Output of a DFT surrogate for known or invented materials (not first-principles results).

Task: estimate the ML-r2SCAN with HSE06 band edges result for NbCr2 on CdS(000-1) (remark: this method failed a lab check).
Answer: electron Schottky barrier 0.4 eV